Estimated by a model fitted to DFT

C2/m HgCdO2(010) on Cmcm CsCuO(110)
functional: ML-estimated r2SCAN+rVV10
work of separation: 0.5 J/m2

hexagonal Hf5Si3(0001) on top of rhombohedral YOF(0001)
functional: ML-estimated r2SCAN+rVV10
remark: this method failed a lab check: work of separation
work of separation: 0.97 J/m2

cubic LuRh2(110) on top of tetragonal CuBSe2(101)
functional: ML-estimated r2SCAN+rVV10
remark: this method failed a lab check: work of separation
work of separation: 2.37 J/m2

Pm-3m YPt3(110) on Pm-3m Ti3InN(100)
functional: ML-estimated r2SCAN+rVV10
work of separation: 4.44 J/m2

Bi(0001) on CoSi(001)
functional: ML-estimated r2SCAN+rVV10
remark: this method has passed no lab check, and failed one on pairs that react
work of separation: 1.02 J/m2

orthorhombic AlInN2(010) [wurtzite (10-10)] on top of hexagonal ZnO(0001)A
functional: ML-estimated r2SCAN+rVV10
work of separation: 2.41 J/m2

P63/mmc PdTe(0001) on Pm-3m SrMg(100)
functional: ML-estimated r2SCAN+rVV10
work of separation: 2.65 J/m2

Tl(0001) on WO2(111) (tugarinovite structure)
functional: ML-estimated r2SCAN+rVV10
remark: this method has passed no lab check, and failed one on pairs that react
work of separation: 0.75 J/m2